{"compound": "cubic dimagnesium silicide", "system": "Ca atom occupying a Mg lattice site (Ca_{Mg}), in the growth that favours it most", "method": "ML-r2SCAN with HSE06 band edges", "remark": "further charges may be stable", "energy of defect formation with the Fermi level at the gap centre [eV]": 0.66}
{"compound": "Mn4CoPb2", "space_group": "I4/mcm", "method": "ML-r2SCAN", "modulus of rigidity (G) [GPa]": 31.4}
{"compound": "Sn₃GeN", "space_group": "Cmcm, #63", "method": "ML-r2SCAN", "bulk modulus B [GPa]": 58}
{"compound": "Na2Al2InB3S9", "space_group": "I422", "method": "ML-r2SCAN+rVV10", "predicted Eg [eV]": 3.05}
{"compound": "C6H18CaN2O7", "space_group": "C2/c", "method": "ML-r2SCAN+rVV10", "formation energy per atom [eV/atom]": -0.77}
{"compound": "1L WSe₂ in contact with TaN (100)", "method": "ML-r2SCAN+rVV10", "unrelaxed W_sep [J/m²]": 1.13}
{"compound": "BaRaAu4F16", "space_group": "R-3c", "method": "ML-r2SCAN", "modulus of rigidity (G) [GPa]": 10.3}
{"compound": "amorphous TiₓHf₁₋ₓO₂ (x = 0.7)–1L MoSe₂ interface", "method": "ML-r2SCAN with hybrid band edges", "remark": "a learned potential made the glass; this method failed a lab check", "conduction band lineup (insulator measured from the semiconductor) [eV]": 0.37}